BaCd electrode on amorphous Al2O3 / ML-r²SCAN (remark: a learned potential made the glass; this method failed a lab check) / effective work function 3.3 eV
crystalline Mo3Ni electrode on amorphous HfO2, with 2 interfacial O atoms per nm² / ML-r²SCAN (remark: a learned potential made the glass; this method failed a lab check) / effective work function 4.2 eV